Approximate values from a learned model for real and hypothetical materials (not simulated directly)

We ran ML-r²SCAN+rVV10 on the interface between Pb(111) and LiCl(110) (remark: this method failed a lab check) and found that its interfacial work of separation is 0.27 J/m2.
We ran ML-r²SCAN+rVV10 on the interface between Sc(0001) and W2C(101) (remark: this method failed a lab check) and found that its interfacial work of separation is 4.48 J/m2.
We ran ML-r²SCAN+rVV10 on the interface between Co(0001) and MoN-terminated MoN(11−20) (remark: this method failed a lab check) and found that its interfacial work of separation is 3.61 J/m2.
We ran ML-r²SCAN+rVV10 on Mo(110) on OsB2(110) (ruthenium diboride structure) (remark: this method failed a lab check) and found that its interfacial work of separation is 5.01 J/m2.
When the interface between Pt(111) and Mo2B(101) is calculated with ML-r²SCAN+rVV10 (remark: this method failed a lab check), the interfacial work of separation is 4.98 J/m2.
When the interface between Ni(001) and NbB(010) is calculated with ML-r²SCAN+rVV10 (remark: this method failed a lab check), the interfacial work of separation is 4.85 J/m2.
When the interface between Y(0001) and TaN-terminated Ta2N(10−11) is calculated with ML-r²SCAN+rVV10 (remark: this method failed a lab check), the interfacial work of separation is 3.07 J/m2.
We ran ML-r²SCAN+rVV10 on the interface between Bi(0001) and V-terminated V2AlC(0001) (remark: this method failed a lab check) and found that its interfacial work of separation is 1.84 J/m2.